Rough figures, taken from calculations and perturbed at random.

Density functional theory with approximate r²SCAN puts the partition energy in Si0.75Ge0.25 relative to Si for an interstitial chlorine impurity at the film-substrate interface of Si0.75Ge0.25 on Si(001) (at a coverage of 1.69 × 10¹⁴ atoms cm⁻²) (remark: the alloy is an ordered stand-in) at about -0.01 eV.
The approximate r²SCAN (Ansatz, on a learned potential's structure, mesh ang: 45) result for the average segregation energy per defect of a Σ9(221) boundary in molybdenum with its spacious atomic site left vacant is about -0.7 eV.
Applied to the F_O-Ga_Hf complex in ordered Hf0.5Zr0.5O2 (Pc, monoclinic, alloy with ordered site occupancy) (remark: the host may rearrange around F_O–Ga_Hf(-2)), approximate PBE0 gives the transition level (2−/0) above E_v as 5.73 eV.
Turning to Si-site S at the junction of amorphous Ti0.33Si0.67 with Si (sample no. 3, layer 1, site no. 2, local environment: 1 Ti, 4 Si), the approximate r²SCAN (VASP, relaxed) electron barrier height shift amounts to about -0.4 eV.
For the GaP/Si(001) heterojunction with B replacing an interfacial Si atom (at a coverage of 1.69 × 10¹⁴ atoms cm⁻²), the total energy with the impurity replacing Si in the first atomic layer of Si minus that with it at the main interface site at the approximate r²SCAN level of theory is 0.18 eV.
Within the approximate r²SCAN approximation, the upper limit on E_mig for 3D diffusion for Au_i migration in beryllium monoxide (BeO) (P6_3mc, hexagonal, wurtzite, q = +1) takes the value about 1.6 eV.
System: amorphous Hf0.8Sc0.2O1.38N0.35 on GaN (remark: a learned potential made the glass); functional: approximate r²SCAN with hybrid band edges; valence band offset (barrier for holes): -0.02 eV.
Applied to In0.5Al0.375Ga0.125As0.125P0.875/In0.5Al0.5As0.5P0.5 (substrate: GaAs(001)), approximate HSE06 + SOC gives the barrier height for electrons going from In0.5Al0.375Ga0.125As0.125P0.875 to In0.5Al0.5As0.5P0.5 as about 0.0 eV.
What does approximate r²SCAN+rVV10 with HSE06 band edges give for the barrier height for electrons going from GaS to MgAl2Se4 of a vertical MgAl2Se4/GaS heterostructure of monolayers? 0.55 eV.
At the approximate r²SCAN level, the diffusional activation energy for vanadium migration by the vacancy mechanism in Al (Fm-3m, fcc, on Al's site, paired with a vacancy of Al) is about 2.36 eV.
Note that the approximate r²SCAN energy of the lowest-lying structure found with net charge -1 and pair distance 4.7 Å, referenced to the closest pair for the Cu_Ga-O_As complex in zincblende gallium monoarsenide is about 0.68 eV.
Our approximate r²SCAN+rVV10 estimate of the work of separation for the Ag(001)/KCl(001) interface (remark: this method failed a lab check: a work of adhesion's change between two substrates) is about 0.13 J m-2.
Applied to the interface between crystalline HfAlN2 and amorphous ZrO2, with 2 interfacial O atoms per nm² (remark: a learned potential made the glass), approximate r²SCAN gives the work of adhesion W_ad for rigid separation as 5.22 J m-2.
For the ΔE_seg (bulk reference) of sample 15 of Si0.5Ge0.5 contacted by amorphous Ti0.50(Si,Ge)0.50 with the Si atom at site 1 of plane 1 (adjacent to 3 Ge and 1 Si) replaced by As, approximate r²SCAN (VASP, relaxed) yields about -1.0 eV.
With the approximate r²SCAN functional, the energy of the lowest-lying structure found with net charge +1 and pair distance 3.56 Å, referenced to the closest pair for the Al_Ti-v_O complex in rutile (titanium(IV) oxide) (remark: sensitive to the host's soft mode) works out to 0.3 eV.
When the Lu_Hf-Mg_Hf complex in m-hafnium dioxide (remark: the host may rearrange around Lu_Hf–Mg_Hf(+2); the host may rearrange around Mg_Hf(+1)) is treated with approximate PBE0, the pair binding energy (energy released on pairing) for Lu_Hf (q = +1) + Mg_Hf (q = +1) ⇌ (Lu_Hf–Mg_Hf) (q = +2) is 0.20 eV.
Here the double donor level (+/2+) below E_c for the Mn_Ga-Ga_i complex in hexagonal gallium mononitride (remark: Mn_Ga–Ga_i(+2) has rearranged away from the named sites; Mn_Ga–Ga_i(+1) has rearranged away from the named sites) is given by approximate HSE06 as 0.5 eV.
